Neural-network predictions for real and hypothetical materials:

| crystal | symmetry | method | electron effective mass m* [m_0] |
|---|---|---|---|
| ordered Ga₀.₅Al₀.₅Se | I-42d | ML-r²SCAN+rVV10 | 0.47 |
| Zn₄Fe₃P₆Pb₂O₂₄ | P-3 | ML-r²SCAN+U+rVV10 | 23.3 |
| C₇H₁₃SbMoO₉ | P-1 | ML-r²SCAN+U+rVV10 | 14.0 |
| Sr2Ca2O2SeS | P3m1 | ML-r²SCAN+rVV10 | 0.53 |
| RbBaScWO6 | P21 | ML-HSE06 with spin-orbit coupling where it matters, over all directions | 0.91 |
| GaSbS₃ | R-3 | ML-r²SCAN+rVV10 | 0.47 |
| AlNa₅KAs₃ | C2/m | ML-DFT (r2SCAN) | 0.188 |
| LiRbFrI₃ | Cmcm | ML-r²SCAN+rVV10 | 0.34 |
| Sn₆Ba₂Cs₄Ge₆S₂₁ | C2/m | ML-DFT (r2SCAN) | 1.05 |
| AlNaLi₂H₆ | R-3m | ML-DFT (r2SCAN) | 0.45 |
| Ac3Y2FeGe6O21 | P-1 | ML-r²SCAN+U | 35 |
| Sr₂Se₃ | C2/m | ML-r²SCAN+rVV10 | 0.43 |
| C₁₂H₁₂N₂O₇ | P2₁2₁2 | ML-r²SCAN+rVV10 | 7.7 |
| AcPuO4(OH)2 | P-62m | ML-DFT (r2SCAN) | 13.6 |
| TiBaBr₃ | P-3c1 | ML-r²SCAN+U+rVV10 | 6.8 |
| Ga₄Se₃ | Pnnm | ML-r²SCAN+rVV10 | 0.225 |